Rough figures, taken from calculations and perturbed at random

approximate HSE06 predicts that substitutional Sc on the Zr site with one Nb atom in place of a host Zr atom as its nearest neighbour in monoclinic ZrO2 has a binding energy (positive if they attract) (Nb_Zr(-1) + Sc_Zr(-1) → Nb_Zr–Sc_Zr(-2)) of -0.12 eV.
approximate HSE06 gives an extra H atom between lattice sites with the Zr-on-Al substitution as its nearest neighbour in α-Al2O3 an association energy for Zr_Al(-1) + H_i(-1) → Zr_Al–H_i(-2) of 0.77 eV.
approximate HSE06 gives a nearest-neighbor pair of a Sc atom occupying a Si site and P on the Si site in 4H-SiC a binding energy (positive if they attract) (between neutral defects) of 3.58 eV.
approximate HSE06 gives Ti at a site normally held by Ga next to N occupying one O site in beta-Ga2O3 (C2/m) (remark: N_O–Ti_Ga(+5) may not be converged; the host may rearrange around N_O–Ti_Ga(+5)) a complex binding energy, N_O(+4) + Ti_Ga(+1) → N_O–Ti_Ga(+5) of -2.12 eV.
approximate HSE06 predicts that the nearest-neighbour configuration of a single Zr atom replacing Hf and F at a site normally held by O in monoclinic HfO2 has an energy released by the reaction F_O(0) + Zr_Hf(0) → F_O–Zr_Hf(0) of 0.03 eV.
approximate HSE06 gives Al on Si's site next to interstitial Na in silicon a binding energy for all-neutral constituents of 2.12 eV.
approximate HSE06 predicts that Se on As's site next to Si on As's site in zinc-blende GaAs (F-43m) has a binding energy of the neutral pair of 1.39 eV.
approximate HSE06 gives the nearest-neighbour pair of interstitial H and an interstitial H atom in α-quartz SiO2 (P3221) (remark: the host may rearrange around H_i–H_i(-2)) a binding energy for H_i(-1) + H_i(-1) → H_i–H_i(-2) of -0.47 eV.